According to ML-r2SCAN, the (100) surface of CaSeO4 (space group Cmcm) has an energy of filled surface states above the top of the valence band of 0.22 eV. At the ML-r2SCAN level, the (001) surface plane of SiO(SO₄) (space group Pnma) shows an energy of filled surface states above the top of the valence band of 0.7 eV. At the ML-r2SCAN level, the (102) surface plane of Be₂GeCN₄ (space group I-4) shows an energy of filled surface states above the top of the valence band of 1.0 eV. According to ML-r2SCAN, the (001) surface plane of BaSc₂(SO₃)₄ (space group P-1) has an energy of filled surface states above the top of the valence band of 0.18 eV.